Formula & Space group & Theory & Result \\
\hline
KLa$_{3}$Lu$_{2}$Ti$_{2}$Te$_{12}$ & Pn$\bar{3}$ & ML-PBE0 & ion-clamped dielectric constant 9.8 \\
lanthanum scandate & Pnma & ML-HSE06 & ion-clamped dielectric constant 4.29 \\
K$_{2}$Sn$_{2}$O$_{3}$ & Pnma & ML-r²SCAN & ion-clamped dielectric constant (r²SCAN) 3.80 \\
K5BiTe2O2 & C2221 & ML-r²SCAN & ion-clamped dielectric constant (r²SCAN) 4.26 \\
RbSrAs & P4/nmm & ML-r²SCAN & ion-clamped dielectric constant (r²SCAN) 5.27 \\
copper gallium sulfide & R$\bar{3}$m & ML-r²SCANh & ion-clamped dielectric constant 7.52 \\
BaFe(CO$_{3}$)$_{2}$ & P$\bar{1}$ & ML-r²SCAN+U and HSE06 & ion-clamped dielectric constant 2.89 \\
Ba$_{4}$NbIn$_{6}$Ru$_{3}$O$_{21}$ & P$\bar{1}$ & ML-r²SCAN & ion-clamped dielectric constant 5.77 \\
LiCoS$_{2}$ & R$\bar{3}$m & ML-r²SCAN & ion-clamped dielectric constant 10.7 \\
SnTaO$_{4}$ & C2 & ML-r²SCAN & ion-clamped dielectric constant (r²SCAN) 5.38 \\
hafnium titanate & P2$_{1}$ & ML-r²SCAN & ion-clamped dielectric constant 5.71 \\
SnZrO$_{3}$ & R$\bar{3}$ & ML-HSE06 & ion-clamped dielectric constant 4.39 \\
CaN & C2/m & ML-HSE06 & ion-clamped dielectric constant 6.00 \\
CaZr$_{2}$O$_{5}$ & R3m & ML-HSE06 & ion-clamped dielectric constant 3.72 \\
Cu3Sc2AlO6 & P63/mcm & ML-r²SCAN+U and HSE06 & ion-clamped dielectric constant 4.67 \\
BaSrFe$_{4}$O$_{8}$ & Cmc2$_{1}$ & ML-r²SCAN+U and HSE06 & ion-clamped dielectric constant 3.78 \\